Estimated by a model fitted to DFT

compound; functional; remark; work of separation [J/m^2]
MAX-phase Ti2GaN(0001)/SiC(111)B [F-43m] junction; ML-predicted r²SCAN+rVV10; this method failed a lab check: work of separation; 6.3
tetragonal CsN3(110)/tetragonal CuBSe2(103) junction; ML-predicted r²SCAN+rVV10; -; 0.2
P63/mmc La(0001) on P21/m HfS3(001); ML-predicted r²SCAN+rVV10; this method failed a lab check: work of separation; 2.2
trigonal HfSe2(0001)/tetragonal Sr2ZnN2(001) junction; ML-predicted r²SCAN+rVV10; -; 0.6